Machine-learning estimates, not calculations

Q: What does ML-estimated r2SCAN+rVV10 give for NaH(100) [Fm-3m] deposited on MgF2(100) [P42/mnm]?
A: The ideal work of separation is 0.29 J/m^2.